ML estimates for known or invented materials (not first-principles results).

According to an ML model of a dielectric-dependent hybrid+SOC, the La0.5Y0.5ScO3/strontium titanate interface on KTa0.25Sb0.75O3(001) (remark: this method failed a lab check) has a conduction-band edge of the second layer above that of the first layer of -2.61 eV. According to ML-r2SCAN with HSE06's shift, amorphous In66Mg17P17 (remark: a learned potential made the glass; this method failed a lab check) has an estimated optical band gap Eg from the Tauc plot of 1.01 eV. According to ML-BEEF-vdW, on RPBE's structures, cubic URhPd4(1 1 0) (space group No. 216) has a ΔE_ads of N* (DFT, BEEF-vdW) of -0.65 eV. At the ML-r2SCAN+rVV10 level, Re(0001) on TiB(210) (FeB structure) (remark: this method failed a lab check) shows an ideal work of separation (W_sep) of 4.90 J/m². According to ML-r²SCAN, monoclinic Na4MgSnBi2Te2 (space group No. 12) has an isotope-pure κph at T = 300 K, averaged over directions (BTE, r2SCAN) of 0.62 W m-1 K-1. At the ML-r²SCAN level, pyrite-type OsSe2(1 0 0) shows an ionization energy of 5.02 eV. According to ML-HSE, Sb on Se's site in Zn3O2Se (space group P1) (remark: further charges may be stable) has an acceptor ionization energy (0/−) of 1.16 eV. At the ML-r2SCAN with HSE06 band edges level, Sb vacancy in Na5WSbSe2S6 (space group Pm) (in the growth that favours it most) (remark: further charges may be stable) shows a formation energy with the Fermi level at midgap of 1.73 eV. At the ML-RPBE level, tetragonal W4Li5(3 0 1) (space group No. 139) shows a RPBE adsorption energy of N of -1.65 eV. At the ML-HSE level, tetragonal NaCaBN2(1110) (space group No. 119) (from the bulk band edges) shows an ionization energy of 3.42 eV. At the ML-r2SCAN with HSE06 band edges level, a substitutional P impurity at the Se site in monoclinic Cs2CdSe3 (space group No. 9) (remark: further charges may be stable) shows an acceptor ionization energy (0/−) of 1.37 eV. At the ML-r²SCAN level, monoclinic Ca3ScInO6(1 1 2) (space group No. 15) shows a surface formation energy of 1.13 J/m². According to ML-r2SCAN+rVV10, monoclinic LaGaTe2 (space group No. 11) has an effective mass (holes) of 0.41 m_e. At the ML-r2SCAN+rVV10 with HSE06 band edges level, S vacancy in C2S3 (space group C2/m) (remark: further charges may be stable) shows a transition level ε(+/0) measured from the VBM of 0.01 eV. According to ML-PBEsol+U, CeBi6O12 (space group C2/c) has a static dielectric constant of 38.6. According to ML-r2SCAN+rVV10, Hg2Te5 (space group I4/m) (at 300 K) has an isotopically pure lattice thermal conductivity of 0.85 W m-1 K-1.